Estimates from a network trained on simulations for materials that may not exist (not calculations).

Calculations on the interface of In0.1875Ga0.8125N with In0.375Al0.625N, strained to In0.25Ga0.75N (10−10) with ML-HSE06 + spin-orbit coupling (remark: this method failed a lab check) yield a conduction band offset ΔEc (positive if lower in In0.1875Ga0.8125N) of 0.19 eV.

With ML-HSE06 + spin-orbit coupling, we obtain for Al0.9375Ga0.0625Sb/In0.875Al0.125As0.625Sb0.375 on InP(001) (remark: this method failed a lab check) a conduction band offset ΔEc (positive if lower in Al0.9375Ga0.0625Sb) of -0.70 eV.

Calculations on the interface of In0.6875Ga0.3125As with GaAs0.4375Sb0.5625, strained to InP (110) with ML-HSE06 + spin-orbit coupling (remark: this method failed a lab check) yield a conduction band offset ΔEc (positive if lower in In0.6875Ga0.3125As) of 0.56 eV.

Calculations on the interface of Hg0.375Cd0.625Te with CdSe0.25Te0.75, strained to CdTe (001) with ML-HSE06 + spin-orbit coupling (remark: this method failed a lab check) yield a conduction band offset ΔEc (positive if lower in Hg0.375Cd0.625Te) of 0.25 eV.

With ML-HSE06 + spin-orbit coupling, we obtain for GaAs0.375Sb0.625/Ge on InAs0.3125P0.6875(001) (remark: this method failed a lab check) a conduction band offset ΔEc (positive if lower in GaAs0.375Sb0.625) of -0.34 eV.

Calculations on the interface of In0.875Al0.125As with InAs0.25Sb0.75, strained to InP (110) with ML-HSE06 + spin-orbit coupling (remark: this method failed a lab check) yield a conduction band offset ΔEc (positive if lower in In0.875Al0.125As) of 0.12 eV.

With ML-HSE06 + spin-orbit coupling, we obtain for In0.1875Ga0.8125As0.25Sb0.75/In0.625Al0.1875Ga0.1875As0.75Sb0.25 on InAs0.9375Sb0.0625(001) (remark: this method failed a lab check) a conduction band offset ΔEc (positive if lower in In0.1875Ga0.8125As0.25Sb0.75) of -0.22 eV.

Calculations on the interface of Zn0.125Cd0.875S0.1875Se0.8125 with AlSb, strained to In0.6875Al0.3125Sb (001) with ML-HSE06 + spin-orbit coupling (remark: this method failed a lab check) yield a conduction band offset ΔEc (positive if lower in Zn0.125Cd0.875S0.1875Se0.8125) of 1.12 eV.